# Estimates from a network trained on simulations for materials that may not exist (not simulated directly)

When the junction between AlAsP (43.75% P) and InGaP (56.25% In) (substrate: GaAs(110)) is calculated with ML-HSE06 + SOC (remark: this method failed a lab check), the electron barrier from the first layer into the second is 0.1 eV.
When In0.375Ga0.625P/Al0.5Ga0.5As0.875P0.125 on AlP(001) is calculated with ML-HSE06 + SOC (remark: this method failed a lab check), the electron barrier from the first layer into the second is -0.1 eV.
When the junction between InGaAs (37.5% In) and In0.625Al0.375As0.5625Sb0.4375 (substrate: GaSb(001)) is calculated with ML-HSE06 + SOC (remark: this method failed a lab check), the electron barrier from the first layer into the second is 0.6 eV.
We ran ML-HSE06 + SOC on MgSe/InP on InP(001) (remark: this method failed a lab check) and found that its electron barrier from the first layer into the second is -0.8 eV.
When InAs/In0.875Ga0.125As0.5P0.5 on InP(001) is calculated with ML-HSE06 + SOC (remark: this method failed a lab check), the electron barrier from the first layer into the second is 0.3 eV.
When the junction between In0.3125Ga0.6875As0.375P0.625 and Si0.28125Ge0.625Sn0.09375 (substrate: GaAs(110)) is calculated with ML-HSE06 + SOC (remark: this method failed a lab check), the electron barrier from the first layer into the second is -0.1 eV.
We ran ML-HSE06 + SOC on the junction between ZnSeTe (50% Te) and MgSSe (68.75% Se) (substrate: InP(001)) (remark: this method failed a lab check) and found that its electron barrier from the first layer into the second is 0.2 eV.
When the junction between InGaAs (25% In) and In0.3125Ga0.6875As0.1875P0.8125 (substrate: GaAs(001)) is calculated with ML-HSE06 + SOC (remark: this method failed a lab check), the electron barrier from the first layer into the second is 0.4 eV.
When the junction between In0.125Ga0.875As0.9375P0.0625 and AlGaAs (62.5% Al) (substrate: GaAs(110)) is calculated with ML-HSE06 + SOC (remark: this method failed a lab check), the electron barrier from the first layer into the second is 0.4 eV.
When Al0.8125Ga0.1875P0.8125Sb0.1875/Al0.5Ga0.5As0.25P0.75 on Si(001) is calculated with ML-HSE06 + SOC (remark: this method failed a lab check), the electron barrier from the first layer into the second is 0.2 eV.
We ran ML-HSE06 + SOC on the junction between InGaP (62.5% In) and AlGaSb (25% Al) (substrate: InP(001)) (remark: this method failed a lab check) and found that its electron barrier from the first layer into the second is 0.5 eV.
When the junction between AlAsP (31.25% P) and In0.4375Ga0.5625As0.8125P0.1875 (substrate: ZnSe(001)) is calculated with ML-HSE06 + SOC (remark: this method failed a lab check), the electron barrier from the first layer into the second is -0.2 eV.
We ran ML-HSE06 + SOC on the junction between gallium arsenide and AlAsSb (87.5% Sb) (substrate: GaSb(110)) (remark: this method failed a lab check) and found that its electron barrier from the first layer into the second is 1.4 eV.
When the junction between In0.6875Ga0.3125As0.5625Sb0.4375 and AlAsP (31.25% P) (substrate: InAs(001)) is calculated with ML-HSE06 + SOC (remark: this method failed a lab check), the electron barrier from the first layer into the second is 0.4 eV.
When the junction between gallium antimonide and GaPSb (75% Sb) (substrate: InP(001)) is calculated with ML-HSE06 + SOC (remark: this method failed a lab check), the electron barrier from the first layer into the second is -0.1 eV.
When InAs/GaAs0.375P0.625 on ZnS0.9375Te0.0625(110) is calculated with ML-HSE06 + SOC (remark: this method failed a lab check), the electron barrier from the first layer into the second is 1.1 eV.
When the junction between InGaAs (12.5% In) and Al0.625Ga0.375As0.875Sb0.125 (substrate: GaAs(001)) is calculated with ML-HSE06 + SOC (remark: this method failed a lab check), the electron barrier from the first layer into the second is 0.4 eV.
When the junction between InAsP (25% P) and In0.1875Al0.75Ga0.0625As (substrate: InP(001)) is calculated with ML-HSE06 + SOC (remark: this method failed a lab check), the electron barrier from the first layer into the second is 0.9 eV.
We ran ML-HSE06 + SOC on GaSb/In0.5625Al0.3125Ga0.125As0.75Sb0.25 on InP(001) (remark: this method failed a lab check) and found that its electron barrier from the first layer into the second is -0.5 eV.
We ran ML-HSE06 + SOC on the junction between ZnCdSe (12.5% Zn) and Hg0.4375Cd0.5Mg0.0625Se (substrate: Zn0.125Cd0.875Se(001)) (remark: this method failed a lab check) and found that its electron barrier from the first layer into the second is -0.5 eV.
When the junction between InAlP (81.25% In) and gallium arsenide (substrate: AlP0.625Sb0.375(001)) is calculated with ML-HSE06 + SOC (remark: this method failed a lab check), the electron barrier from the first layer into the second is -0.2 eV.
We ran ML-HSE06 + SOC on the junction between aluminum antimonide and InGaAs (87.5% In) (substrate: In0.3125Ga0.6875Sb(001)) (remark: this method failed a lab check) and found that its electron barrier from the first layer into the second is -1.5 eV.
We ran ML-HSE06 + SOC on the junction between InGaAs (93.75% In) and In0.125Ga0.875As0.75P0.25 (substrate: GaAs(001)) (remark: this method failed a lab check) and found that its electron barrier from the first layer into the second is 0.6 eV.
We ran ML-HSE06 + SOC on the junction between HgMgTe (68.75% Hg) and Hg0.125Zn0.125Mg0.75Te (substrate: CdTe(001)) (remark: this method failed a lab check) and found that its electron barrier from the first layer into the second is 1.1 eV.